Surrogate-model predictions

Task: estimate the estimated r2SCAN+rVV10 result for ScPt₃(100) (Pm-3m) on top of Ca(110) (Fm-3m).
Answer: interfacial work of separation 3.3 J/m²

Q: What does estimated r2SCAN+rVV10 give for P6/mmm YbSi2(11-21) on Fm-3m BaS(100) (remark: this method failed a lab check: work of separation)?
A: The interfacial work of separation is 0.79 J/m².